t-ZrO$_2$ (001) with a Pt$_3$Te$_4$ (0001) overlayer
functional: ML-r2SCAN+rVV10 with HSE06 band edges
remark: this method failed a lab check
barrier height Φ$_{Bn}$: 1.76 eV

Al$_{0.4375}$In$_{0.5625}$As–In$_{0.25}$Al$_{0.75}$As$_{0.3125}$Sb$_{0.6875}$ heterointerface, strained to InP (001)
functional: ML-HSE06 with spin–orbit coupling
remark: this method failed a lab check
valence band offset E$_v$(In$_{0.5625}$Al$_{0.4375}$As) − E$_v$(In$_{0.25}$Al$_{0.75}$As$_{0.3125}$Sb$_{0.6875}$): -0.64 eV

C13H16ClCuN3O3 (space group P-1)
functional: ML-r2SCAN+rVV10
predicted band gap E$_g$: 1.64 eV

Ir$_3$V on a-ZrO$_2$
functional: ML-DFT-r2SCAN
remark: a learned potential made the glass; this method failed a lab check
effective work function (EWF): 4.61 eV

SrScAl3O7 (space group P-1), carriers: electrons
functional: ML-HSE06 with spin-orbit coupling where it matters, over all directions
conduction-band effective mass: 0.48 mₑ

TiRh4 (space group I4/m), (121) surface
functional: ML-DFT-r2SCAN
r2SCAN E$_{ad}$(OH): -1.04 eV

Hf$_3$Lu on a-HfO$_2$
functional: ML-DFT-r2SCAN
remark: a learned potential made the glass; this method failed a lab check
effective work function (EWF): 3.39 eV

SiO$_2$ (100) (I$\bar{4}$2d)/AgScO$_2$ (01$\bar{1}$2) heterojunction
functional: ML-r2SCAN+rVV10 with HSE06 band edges
valence band offset E$_v$(SiO$_2$) − E$_v$(AgScO$_2$): -2.40 eV

Ga$_8$NbO$_{16}$Sn$_7$(1$\bar{3}$1) surface (space group P1)
functional: ML-DFT-r2SCAN
workfunction: 3.98 eV

Au$_3$Ga$_{10}$Mg$_9$Sc$_2$ (space group P$\bar{3}$m1)
functional: ML-DFT-r2SCAN
enthalpy of formation: -0.34 eV per atom

ScZr4N5 (space group C2/m)
functional: ML-DFT-r2SCAN
electrical resistivity at 300 K: 18.5 micro-ohm cm

TaMoN on Si(001), with segregated Pd
functional: ML-DFT-r2SCAN
interfacial energy: 0.41 J m-2